stack of two ScAsS4 monolayers
functional: ML-r2SCAN+rVV10
remark: this method failed a lab check
reversible work of separation per unit interface area: 0.24 J/m^2

bilayer Sb4S3Se3
functional: ML-r2SCAN+rVV10
remark: this method failed a lab check
reversible work of separation per unit interface area: 0.31 J/m^2

stack of two Ta3Br8 monolayers
functional: ML-r2SCAN+rVV10
remark: this method failed a lab check
reversible work of separation per unit interface area: 0.24 J/m^2

stack of two ZrCu2S4 monolayers
functional: ML-r2SCAN+rVV10
remark: this method failed a lab check
reversible work of separation per unit interface area: 0.36 J/m^2

stack of two NiC4N2H8O4 monolayers
functional: ML-r2SCAN+rVV10
remark: this method failed a lab check
reversible work of separation per unit interface area: 0.55 J/m^2

stack of two CuCl(SeH) monolayers
functional: ML-r2SCAN+rVV10
remark: this method failed a lab check
reversible work of separation per unit interface area: 0.30 J/m^2

stack of two TaOsSe4 monolayers
functional: ML-r2SCAN+rVV10
remark: this method failed a lab check
reversible work of separation per unit interface area: 0.36 J/m^2

stack of two InNiSe monolayers
functional: ML-r2SCAN+rVV10
remark: this method failed a lab check
reversible work of separation per unit interface area: 0.42 J/m^2

stack of two NbNiTe5 monolayers
functional: ML-r2SCAN+rVV10
remark: this method failed a lab check
reversible work of separation per unit interface area: 0.35 J/m^2

stack of two Pb5S2I6 monolayers
functional: ML-r2SCAN+rVV10
remark: this method failed a lab check
reversible work of separation per unit interface area: 0.22 J/m^2

stack of two Li2WSe4 monolayers
functional: ML-r2SCAN+rVV10
remark: this method failed a lab check
reversible work of separation per unit interface area: 0.20 J/m^2

stack of two V2CS2 monolayers
functional: ML-r2SCAN+rVV10
remark: this method failed a lab check
reversible work of separation per unit interface area: 0.40 J/m^2

two-layer Mg3Ge2O5(OH)4 (bulk space group 185)
functional: ML-r2SCAN+rVV10
remark: this method failed a lab check
reversible work of separation per unit interface area: 0.35 J/m^2

stack of two AgC2Te2O6F6 monolayers
functional: ML-r2SCAN+rVV10
remark: this method failed a lab check
reversible work of separation per unit interface area: 0.24 J/m^2

stack of two NiCl2O8 monolayers
functional: ML-r2SCAN+rVV10
remark: this method failed a lab check
reversible work of separation per unit interface area: 0.19 J/m^2

bilayer WCu2Se4
functional: ML-r2SCAN+rVV10
remark: this method failed a lab check
reversible work of separation per unit interface area: 0.31 J/m^2

stack of two Ca(OH)2 monolayers
functional: ML-r2SCAN+rVV10
remark: this method failed a lab check
reversible work of separation per unit interface area: 0.46 J/m^2

stack of two Nb2AgS4 monolayers
functional: ML-r2SCAN+rVV10
remark: this method failed a lab check
reversible work of separation per unit interface area: 0.41 J/m^2

stack of two Nb2PdS6 monolayers
functional: ML-r2SCAN+rVV10
remark: this method failed a lab check
reversible work of separation per unit interface area: 0.35 J/m^2

stack of two LaSe2Cl2 monolayers
functional: ML-r2SCAN+rVV10
remark: this method failed a lab check
reversible work of separation per unit interface area: 0.24 J/m^2

stack of two HfSe2I2 monolayers
functional: ML-r2SCAN+rVV10
remark: this method failed a lab check
reversible work of separation per unit interface area: 0.23 J/m^2

stack of two SnCBr monolayers
functional: ML-r2SCAN+rVV10
remark: this method failed a lab check
reversible work of separation per unit interface area: 0.27 J/m^2

bilayer Nb2SiTe4
functional: ML-r2SCAN+rVV10
remark: this method failed a lab check
reversible work of separation per unit interface area: 0.33 J/m^2

stack of two MnBi2Te4 monolayers
functional: ML-r2SCAN+rVV10
remark: this method failed a lab check
reversible work of separation per unit interface area: 0.30 J/m^2

bilayer YCI
functional: ML-r2SCAN+rVV10
remark: this method failed a lab check
reversible work of separation per unit interface area: 0.24 J/m^2

stack of two PdCl2 monolayers
functional: ML-r2SCAN+rVV10
remark: this method failed a lab check
reversible work of separation per unit interface area: 0.26 J/m^2

stack of two MnSb2O3Br2 monolayers
functional: ML-r2SCAN+rVV10
remark: this method failed a lab check
reversible work of separation per unit interface area: 0.27 J/m^2

stack of two HgBr2 monolayers
functional: ML-r2SCAN+rVV10
remark: this method failed a lab check
reversible work of separation per unit interface area: 0.23 J/m^2

bilayer CdCl2
functional: ML-r2SCAN+rVV10
remark: this method failed a lab check
reversible work of separation per unit interface area: 0.18 J/m^2

stack of two PdTe monolayers
functional: ML-r2SCAN+rVV10
remark: this method failed a lab check
reversible work of separation per unit interface area: 0.76 J/m^2

stack of two ThNI monolayers
functional: ML-r2SCAN+rVV10
remark: this method failed a lab check
reversible work of separation per unit interface area: 0.28 J/m^2

stack of two Cu2Sb4Se3Cl2 monolayers
functional: ML-r2SCAN+rVV10
remark: this method failed a lab check
reversible work of separation per unit interface area: 0.35 J/m^2